Machine-learning estimates, not calculations

Q: What does surrogate HSE06 give for the Y_Ga-Mn_i pair in beta-Ga2O3 (space group C2/m)?
A: The binding energy for E_F pinned at mid-gap is -0.01 eV.

Q: What does ML-predicted HSE06 give for the Sn_Zr-F_i pair in monoclinic ZrO2 (space group P21/c)?
A: The binding energy for Sn_Zr(0) + F_i(0) → Sn_Zr–F_i(0) is 0.06 eV.

Task: estimate the surrogate r2SCAN result for F on O moving with a neighbouring V_O, q = +1 in TiO2 (anatase).
Answer: migration barrier 2.23 eV

Task: estimate the ML-HSE06 result for substitutional As on the O site in the first coordination shell of a vacancy on the O sublattice in m-HfO2.
Answer: fixed-charge binding energy for As_O(-1) + v_O(+2) → As_O–v_O(+1) 1.92 eV

Task: estimate the ML-predicted HSE06 result for the C_As-N_i pair in cubic BAs (remark: shallow levels aren't counted).
Answer: ε(0/-1) referenced to the valence band edge 1 eV

Task: estimate the ML-HSE06 result for the Se_As-Si_Ga pair in zinc-blende GaAs (remark: shallow levels aren't counted).
Answer: ε(+2/0) measured down from the conduction band edge 0.24 eV

Task: estimate the ML-estimated HSE06 result for interstitial Zr atoms with charge +2 in WS2 (space group P63/mmc) (bulk 2H).
Answer: migration energy 1.58 eV

Task: estimate the ML-estimated r2SCAN result for Re on interstitial sites, q = +1 in ZnO (wurtzite).
Answer: migration barrier 1.4 eV

Q: What does ML-predicted HSE06 give for a single Ge atom replacing B paired with an extra C atom between lattice sites at nearest-neighbour distance in cubic BN (remark: shallow levels aren't counted)?
A: The transition level above valence band (0/-1) is 3.78 eV.

Q: What does ML-r2SCAN give for vacancy-mediated Pt_Ir (V_Ir partner) in Ir (fcc)?
A: The migration barrier is 2.54 eV.

Q: What does estimated HSE06 give for a nearest-neighbor pair of a Zn atom occupying a Si site and Sn replacing a Si atom in α-quartz SiO2 (space group P3221)?
A: The binding energy (attraction positive) for Sn_Si(0) + Zn_Si(0) → Sn_Si–Zn_Si(0) is 0.56 eV.

Q: What does ML-predicted HSE06 give for an In atom occupying a Si site next to Ti replacing a Si atom in silicon?
A: The Fermi-level-dependent binding energy at mid-gap is 0.13 eV.

Q: What does ML-predicted HSE06 give for Re occupying one In site adjacent to Hf occupying one Zn site in InGaZnO4 (space group P2/m) (an ordered alloy) (remark: shallow levels aren't counted)?
A: The transition level above valence band (+4/+3) is 1.64 eV.

Task: estimate the ML-HSE06 result for the interstitial Mn atom with charge +3 in GeO2 (space group P42/mnm) (rutile).
Answer: energy barrier for diffusion (excluding formation) 0.94 eV

Q: What does ML-HSE06 give for the Ca_Al-Mo_Al pair in alpha-Al2O3 (space group R-3c) (remark: shallow levels aren't counted)?
A: The energy of the +1/0 transition above the valence band top is 3.12 eV.

Task: estimate the ML-HSE06 result for the 1NN complex of a single N interstitial with an extra Li atom between lattice sites in wurtzite GaN (remark: shallow levels aren't counted).
Answer: thermodynamic charge transition level (+1/0) from the valence band 1.72 eV

Q: What does ML-estimated HSE06 give for a complex of H at an interstitial site and the Fe_i defect at nearest-neighbour separation in zinc-blende GaSb (remark: shallow levels aren't counted)?
A: The transition level above valence band (0/-1) is 0.63 eV.

Q: What does ML-predicted r2SCAN give for Pt substituting Rh and migrating via a Rh vacancy in Rh (space group Fm-3m) (fcc)?
A: The activation energy for migration is 1.86 eV.

Task: estimate the ML-predicted HSE06 result for boron substituting for tin next to an extra, interstitial copper atom in rutile SnO2.
Answer: binding energy (positive if they attract) (between neutral defects) 3.57 eV

Q: What does ML-HSE06 give for the first-neighbour pair formed by the Be-on-Si substitution and the Si vacancy in hafnon, HfSiO4?
A: The binding energy (positive if they attract) (Fermi level at the conduction band's bottom) is -2.2 eV.

Task: estimate the ML-predicted HSE06 result for a single Sb atom replacing Si immediately neighbouring the Lu_C substitutional defect in 3C-SiC.
Answer: energy gain upon Lu_C(0) + Sb_Si(+1) → Lu_C–Sb_Si(+1) 0.52 eV

Task: estimate the surrogate HSE06 result for the 1NN complex of substitutional Si on the La site with In at a site normally held by La in hexagonal La2O3.
Answer: stabilization energy of the pair in In_La(-2) + Si_La(-1) → In_La–Si_La(-3) 0.33 eV

Task: estimate the surrogate r2SCAN result for the C_Te–V_Te complex, q = -2 in zinc-blende CdTe.
Answer: diffusion barrier 1.89 eV

Q: What does ML-estimated HSE06 give for the 1NN complex of Mn at an interstitial site with one Al atom in place of a host In atom in bixbyite In2O3?
A: The energy released by the reaction Al_In(0) + Mn_i(+4) → Al_In–Mn_i(+4) is 0.65 eV.